S$_{49}$Sb$_{34}$Se$_{17}$ glass by ML-r2SCAN (remark: a learned potential made the glass) -> static dielectric constant 21.1
amorphous Ge29Se62S9 by ML-r2SCAN (remark: a learned potential made the glass) -> static dielectric constant 7.44
amorphous Al94Sr6 oxynitride with 50% N by ML-r2SCAN (remark: a learned potential made the glass) -> static dielectric constant 9.8
Zr$_{0.62}$W$_{0.38}$O$_{2.38}$ glass by ML-r2SCAN (remark: a learned potential made the glass) -> static dielectric constant 16.8
S$_{72}$Sb$_{18}$Ta$_{10}$ glass by ML-r2SCAN (remark: a learned potential made the glass) -> static dielectric constant 14.2
Al$_{0.56}$Sn$_{0.31}$Ti$_{0.13}$O$_{1.72}$ glass by ML-r2SCAN (remark: a learned potential made the glass) -> static dielectric constant 12.4
Sb$_{21}$Se$_{18}$Te$_{61}$ glass by ML-r2SCAN (remark: a learned potential made the glass) -> static dielectric constant 39.0
amorphous Sn47Te43W10 oxide by ML-r2SCAN (remark: a learned potential made the glass) -> static dielectric constant 16.3